{"formula": "tetragonal Th₂Pt₃OsAl₄", "sg": "P4̄m2", "case": "neutral vacant thorium site (Va_Th), Th-rich conditions", "xc": "ML-r2SCAN meta-GGA", "energy of formation [eV]": 4.38}